{"formula": "AlSb/In0.1875Ga0.8125As0.375Sb0.625 heterojunction, pseudomorphic on InAs(110)", "xc": "ML-HSE06 with spin–orbit coupling", "remark": "this method failed a lab check", "barrier height for electrons going from AlSb to In0.1875Ga0.8125As0.375Sb0.625 [eV]": -0.86}
{"formula": "In0.5Al0.5As0.5625P0.4375/In0.25Al0.75As0.6875Sb0.3125 on GaAs0.875P0.125(001)", "xc": "ML-HSE06 with spin–orbit coupling", "remark": "this method failed a lab check", "barrier height for electrons going from In0.5Al0.5As0.5625P0.4375 to In0.25Al0.75As0.6875Sb0.3125 [eV]": -0.13}
{"formula": "Ga0.375In0.625As/Zn0.375Cd0.25Mg0.375Se heterojunction, pseudomorphic on In0.625Ga0.375As(001)", "xc": "ML-HSE06 with spin–orbit coupling", "remark": "this method failed a lab check", "barrier height for electrons going from In0.625Ga0.375As to Zn0.375Cd0.25Mg0.375Se [eV]": 0.68}
{"formula": "Ge0.9375Si0.0625/Ge0.59375Si0.40625 heterojunction, pseudomorphic on Si0.5Ge0.5(001)", "xc": "ML-HSE06 with spin–orbit coupling", "remark": "this method failed a lab check", "barrier height for electrons going from Si0.0625Ge0.9375 to Si0.40625Ge0.59375 [eV]": -0.15}
{"formula": "Ga0.875In0.125As/Al0.9375In0.0625P heterojunction, pseudomorphic on GaSb(001)", "xc": "ML-HSE06 with spin–orbit coupling", "remark": "this method failed a lab check", "barrier height for electrons going from In0.125Ga0.875As to In0.0625Al0.9375P [eV]": 0.37}
{"formula": "In0.1875Al0.0625Ga0.75As/Al0.3125In0.6875As heterojunction, pseudomorphic on GaAs(001)", "xc": "ML-HSE06 with spin–orbit coupling", "remark": "this method failed a lab check", "barrier height for electrons going from In0.1875Al0.0625Ga0.75As to In0.6875Al0.3125As [eV]": -0.02}
{"formula": "Ge/AlP0.5As0.5 heterojunction, pseudomorphic on GaAs(001)", "xc": "ML-HSE06 with spin–orbit coupling", "remark": "this method failed a lab check", "barrier height for electrons going from Ge to AlAs0.5P0.5 [eV]": -0.24}
{"formula": "CdSe/In0.75Ga0.25As0.5625P0.4375 heterojunction, pseudomorphic on InP(001)", "xc": "ML-HSE06 with spin–orbit coupling", "remark": "this method failed a lab check", "barrier height for electrons going from CdSe to In0.75Ga0.25As0.5625P0.4375 [eV]": 0.12}
{"formula": "In0.125Al0.5625Ga0.3125Sb/AlSb heterojunction, pseudomorphic on GaSb(001)", "xc": "ML-HSE06 with spin–orbit coupling", "remark": "this method failed a lab check", "barrier height for electrons going from In0.125Al0.5625Ga0.3125Sb to AlSb [eV]": 0.00}
{"formula": "Ga0.4375In0.5625P/GaSb heterojunction, pseudomorphic on GaSb(110)", "xc": "ML-HSE06 with spin–orbit coupling", "remark": "this method failed a lab check", "barrier height for electrons going from In0.5625Ga0.4375P to GaSb [eV]": 0.75}
{"formula": "In0.6875Ga0.3125As0.1875P0.8125/Mg0.9375Hg0.0625S heterojunction, pseudomorphic on GaSb(001)", "xc": "ML-HSE06 with spin–orbit coupling", "remark": "this method failed a lab check", "barrier height for electrons going from In0.6875Ga0.3125As0.1875P0.8125 to Hg0.0625Mg0.9375S [eV]": 0.70}
{"formula": "In0.125Ga0.875As0.1875P0.8125/Zn0.875Mg0.125S on GaP(001)", "xc": "ML-HSE06 with spin–orbit coupling", "remark": "this method failed a lab check", "barrier height for electrons going from In0.125Ga0.875As0.1875P0.8125 to Zn0.875Mg0.125S [eV]": 0.02}